## Fe(110)/C(110) (diamond type)
ML-r2SCAN+rVV10 with HSE06 band edges results
Schottky barrier to the conduction band: 4.0 eV

## Zr2Pt6B (#225)
ML-r2SCAN, quasi-harmonic to first order results
mean linear thermal expansion coefficient at 300 K from r2SCAN: 10 10⁻⁶/K

## Zn3TeSe2 (#44), (010)-oriented surface
ML-r2SCAN results
specific surface energy: 0.4 J/m^2

## K(110) (Im-3m) on top of PbSe(111) (Fm-3m)
ML-r2SCAN+rVV10 results
remark: this method failed a lab check
ideal work of separation: 0.8 J/m^2

## MoP contact on ZnO(0001)
ML-r2SCAN with HSE06 band edges results
remark: this method failed a lab check
Schottky barrier to the conduction band: -0.1 eV

## Al0.57Si0.43OxNy glass (N/(N+O) = 0.2)
an ML model of a learned potential results
density: 2.7 g/cm³

## Pd2Ga contact on Cd2SeTe(001)
ML-r2SCAN results
interfacial energy σ: 0.8 J/m^2

## Pm-3m PbTiO3(100) on P312 SrGeTeO6(0001)
ML-r2SCAN+rVV10 with HSE06 band edges results
band offset VBM(PbTiO3) − VBM(SrGeTeO6): 1.8 eV